Surrogate-model predictions

Pnma PdGe(011) on P-6m2 WN(10-10); ML-predicted r²SCAN+rVV10; W_sep: 1.1 J m-2
Ni₃Sn₄(100)/Rh(100); ML-predicted r²SCAN+rVV10; W_sep: 3.6 J m-2
Ca(111)/Zr₂InN(0001); ML-predicted r²SCAN+rVV10; W_sep: 2 J m-2
HfB₁₂(100)/ScN(100); ML-predicted r²SCAN+rVV10 (remark: this method failed a lab check: work of separation); W_sep: 3 J m-2
Pm-3m ScPt(110) on Pm-3m YZn(110); ML-predicted r²SCAN+rVV10; W_sep: 2.3 J m-2
TiGa₃(001)/TiB₂(0001); ML-predicted r²SCAN+rVV10; W_sep: 4.8 J m-2
trigonal La₂O₃(0001)/Mg₃BN₃(101̄2); ML-predicted r²SCAN+rVV10; W_sep: 1.7 J m-2
I4/mcm Ta5Si3(101) on I4/mmm K2HgO2(110); ML-predicted r²SCAN+rVV10 (remark: this method failed a lab check: work of separation); W_sep: 2.7 J m-2
HfO₂(010) (Pbca)/K₂Se(110); ML-predicted r²SCAN+rVV10; W_sep: 0.9 J m-2
Fm-3m TiN(100) on P4mm PbTiO3(210); ML-predicted r²SCAN+rVV10 (remark: this method failed a lab check: work of separation); W_sep: 2 J m-2
CoGa(110)/TiSe₂(0001); ML-predicted r²SCAN+rVV10; W_sep: 0.7 J m-2
Na(100)/TiAl(001); ML-predicted r²SCAN+rVV10; W_sep: 1.1 J m-2
LaRh₂(111)/ScN(100); ML-predicted r²SCAN+rVV10 (remark: this method failed a lab check: work of separation); W_sep: 1.7 J m-2
P-3m1 Tm2O2S(0001) on R-3c Al2O3(0001); ML-predicted r²SCAN+rVV10; W_sep: 1.3 J m-2
SrRuO₃(100)/KCl(110); ML-predicted r²SCAN+rVV10 (remark: this method failed a lab check: work of separation); W_sep: 0.5 J m-2
I4/mmm Bi2O2Se(101) on C2/m BiS2(10-1); ML-predicted r²SCAN+rVV10; W_sep: 0.7 J m-2
TiTe₂(0001)/NdCd(100); ML-predicted r²SCAN+rVV10; W_sep: 1.8 J m-2
Al(110)/KH(100); ML-predicted r²SCAN+rVV10 (remark: this method failed a lab check: work of separation); W_sep: 0.6 J m-2
VTc(111)/orthorhombic BiVO₄(010); ML-predicted r²SCAN+rVV10 (remark: this method failed a lab check: work of separation); W_sep: 2.3 J m-2
PbTe(100)/HfS₂(0001); ML-predicted r²SCAN+rVV10; W_sep: 0.3 J m-2
I-43m Pd16S7(110) on Pm-3n Nb3Te(110); ML-predicted r²SCAN+rVV10; W_sep: 4.8 J m-2
film of W(110) on Y-terminated YB₂(0001) (aluminium diboride type); ML-predicted r²SCAN+rVV10 (remark: this method has passed no lab check, and failed one on pairs that react); W_sep: 3.3 J m-2
Fd-3m ScNi2(110) on Fm-3m Co(110); ML-predicted r²SCAN+rVV10; W_sep: 5 J m-2
CaMg₂As₂(0001)/CaO₂H₂(0001); ML-predicted r²SCAN+rVV10; W_sep: 0.7 J m-2